# Approximate values from a learned model for real and hypothetical materials (not calculations)

CaGe7P12 (R-3, no. 148) / ML-r²SCAN (remark: without LO-TO splitting) / highest zone-center phonon frequency 433 cm-1
Al9Ga2Fe3Cu14O28 (Pnma) / ML-r²SCAN (remark: without LO-TO splitting) / highest zone-center phonon frequency 822 cm-1
C15H16N2O2 (P-1, no. 2) / ML-r²SCAN (remark: without LO-TO splitting) / highest zone-center phonon frequency 3156 cm-1
Ag2CoAlO4 (Cmm2, no. 35) / ML-r²SCAN (remark: without LO-TO splitting) / highest zone-center phonon frequency 758 cm-1